Estimates, from a fitted model

compound | ML-estimated low-frequency dielectric constant
EuAsS4: 10.5
Sr3MgO4: 13.3
CsSc3Cl10: 7.0
Sr1.88Zn0.12YNbCe0.018O6.04 (space group I4/m): 29.7
LiY2(OH)6Br: 9.8
Pr2MgCoO6: 19.6
Pb0.26Sn0.74Se (space group #225): 225
Al0.1Ga0.9P: 11.0
Mg0.86Co0.14O: 10.0
LuMnFeO5: 21.4
SrSn(MnO3)3: 14.2
Li3SbGa0.0059B0.0531O4.089: 10.6
CaGeZrTe5: 30.5
Na1.5Ag0.5MoO4: 7.9
Sr3Ta2I2O7: 15.7
La0.17Ca0.83MnO3: 31.8